Output of a DFT surrogate for materials that may not exist (not simulated directly).

[ML-r2SCAN+D3] amorphous Si0.14As0.44Se0.29S0.13 (remark: a learned potential made the glass): estimated gap without tail states = 1.78 eV
[ML-r2SCAN meta-GGA] amorphous Si55Mg35Y10 oxynitride with 27% N (remark: a learned potential made the glass): estimated energy gap including band tails = 3.49 eV
[ML-r2SCAN+D3] amorphous As0.38Sb0.27Se0.35 (remark: a learned potential made the glass): estimated gap without tail states = 1.28 eV
[ML-r2SCAN meta-GGA] amorphous Al60Sr20As20 oxide (remark: a learned potential made the glass): estimated energy gap including band tails = 3.86 eV
[ML-r2SCAN meta-GGA] amorphous As55La36Al9 oxynitride with 9% N (remark: a learned potential made the glass): estimated energy gap including band tails = 3.31 eV
[ML-HSE06 hybrid DFT] amorphous tantalum aluminum scandium oxynitride (Al/(Ta+Al+Sc) = 0.34, Sc/(Ta+Al+Sc) = 0.19, N/(N+O) = 0.22) (remark: a learned potential made the glass): estimated energy gap including band tails = 3.78 eV
[ML-r2SCAN meta-GGA] amorphous magnesium silicon tantalum oxynitride (Si/(Mg+Si+Ta) = 0.35, Ta/(Mg+Si+Ta) = 0.03, N/(N+O) = 0.34) (remark: a learned potential made the glass): estimated energy gap including band tails = 3.03 eV
[ML-r2SCAN meta-GGA] amorphous Si0.97Mg0.03O1.97 (remark: a learned potential made the glass): estimated energy gap including band tails = 5.08 eV
[ML-r2SCAN meta-GGA] amorphous silicon scandium oxynitride (Sc/(Si+Sc) = 0.03, N/(N+O) = 0.37) (remark: a learned potential made the glass): estimated energy gap including band tails = 3.29 eV
[ML-HSE06 hybrid DFT] amorphous lanthanum silicon tantalum oxynitride (Si/(La+Si+Ta) = 0.28, Ta/(La+Si+Ta) = 0.11, N/(N+O) = 0.39) (remark: a learned potential made the glass): estimated energy gap including band tails = 3.72 eV
[ML-HSE06 hybrid DFT] amorphous La72Ta17As11 oxide (remark: a learned potential made the glass): estimated energy gap including band tails = 4.91 eV
[ML-HSE06 hybrid DFT] amorphous Si0.97Al0.03O1.99 (remark: a learned potential made the glass): estimated energy gap including band tails = 6.26 eV
[ML-r2SCAN+D3] amorphous As34Ge24S31Te11 (remark: a learned potential made the glass): estimated gap without tail states = 1.42 eV
[ML-HSE06 hybrid DFT] amorphous Al0.52Ta0.32Si0.16O1.9 (remark: a learned potential made the glass): estimated energy gap including band tails = 4.98 eV
[ML-HSE06 hybrid DFT] amorphous Ge0.12Sb0.11Se0.42S0.35 (remark: a learned potential made the glass): estimated gap without tail states = 2.27 eV
[ML-HSE06 hybrid DFT] amorphous Si0.33Al0.31La0.28Mg0.08O1.62 (remark: a learned potential made the glass): estimated energy gap including band tails = 5.56 eV
[ML-r2SCAN meta-GGA] amorphous Mg45As39Al16 oxynitride with 38% N (remark: a learned potential made the glass): estimated energy gap including band tails = 2.68 eV
[ML-HSE06 hybrid DFT] amorphous Ge0.35As0.2Se0.45 (remark: a learned potential made the glass): estimated gap without tail states = 1.83 eV
[ML-r2SCAN meta-GGA] amorphous silicon yttrium lanthanum magnesium oxynitride (Y/(Si+Y+La+Mg) = 0.09, La/(Si+Y+La+Mg) = 0.07, Mg/(Si+Y+La+Mg) = 0.07, N/(N+O) = 0.05) (remark: a learned potential made the glass): estimated energy gap including band tails = 4.03 eV
[ML-r2SCAN meta-GGA] amorphous lanthanum silicon aluminum oxynitride (Si/(La+Si+Al) = 0.45, Al/(La+Si+Al) = 0.07, N/(N+O) = 0.27) (remark: a learned potential made the glass): estimated energy gap including band tails = 3.25 eV
[ML-r2SCAN+D3] amorphous Si0.61Sb0.14Te0.25 (remark: a learned potential made the glass): estimated gap without tail states = 1.28 eV
[ML-r2SCAN meta-GGA] amorphous magnesium silicon lanthanum oxynitride (Si/(Mg+Si+La) = 0.33, La/(Mg+Si+La) = 0.1, N/(N+O) = 0.34) (remark: a learned potential made the glass): estimated energy gap including band tails = 2.89 eV
[ML-HSE06 hybrid DFT] amorphous Si0.7Al0.23Zr0.07O1.89 (remark: a learned potential made the glass): estimated energy gap including band tails = 5.57 eV
[ML-HSE06 hybrid DFT] amorphous Si0.78Y0.15Al0.07O1.89 (remark: a learned potential made the glass): estimated energy gap including band tails = 5.97 eV